# A fitted model's guesses for possibly hypothetical materials (not simulated directly)

ML-hybrid DFT (HSE06) run on dicesium disulfide (space group Immm, orthorhombic) finished: predicted band gap = 2.8 eV
ML-hybrid DFT (HSE06) run on Ca7La16Sn8PbO48 (space group R3, rhombohedral) finished: predicted band gap = 4.4 eV
ML-hybrid DFT (HSE06) run on Sn14H28Co3Bi6O20P4 (space group P-1, triclinic) finished: predicted band gap = 2.2 eV
ML-hybrid DFT (HSE06) run on Cs4Rb4B7AuC32N32 (space group P-1) finished: predicted band gap = 5.0 eV
ML-hybrid DFT (HSE06) run on Li2Hf3Ag3F19 (space group C2, monoclinic) finished: predicted band gap = 1.5 eV
ML-hybrid DFT (HSE06) run on Cu4Ta7(AsF6)F42 (space group P1, triclinic) finished: predicted band gap = 4.0 eV
ML-hybrid DFT (HSE06) run on Ac2AgAl3Ge4 (space group P-3, trigonal) finished: predicted band gap = 0.0 eV
ML-HSE06+D3 run on (NH4)8(TeCl5F)(TeCl6)3 (space group P4mm) finished: predicted band gap = 3.0 eV
ML-hybrid DFT (HSE06) run on NaTl2AsS2 (space group I-4m2, tetragonal) finished: predicted band gap = 0.7 eV
ML-hybrid DFT (HSE06) run on NiP3O9 (space group Cc) finished: predicted band gap = 1.6 eV
ML-hybrid DFT (HSE06) run on Ni3(P2O7)2 (space group P21/c, monoclinic) finished: predicted band gap = 0.3 eV
ML-GW (G0W0@r²SCAN) run on Pr2O2(SO4) (space group C2/c, monoclinic) (remark: 4f levels left out) finished: predicted band gap = 7.9 eV
ML-hybrid DFT (HSE06) run on Na3GdI3Cl3 (space group C222, orthorhombic) finished: predicted band gap = 4.2 eV
ML-hybrid DFT (HSE06) run on CsNdNb2O7 (space group P-1) (remark: 4f levels left out) finished: predicted band gap = 4.5 eV
ML-hybrid DFT (HSE06) run on Sc2Ga6Cu2Se10S3 (space group Cmc21, orthorhombic) finished: predicted band gap = 1.9 eV
ML-hybrid DFT (HSE06) run on CePtSi (space group P4/nmm, tetragonal) finished: predicted band gap = 0.0 eV